ML-DFT-r2SCAN gives Sr2CaGa9 in P-3m1 a minimum unscreened plasma frequency of 3.70 eV.

ML-DFT-r2SCAN gives Ca6Cu23Ni3Ag2Pt12 in Imm2 a minimum unscreened plasma frequency of 2.96 eV.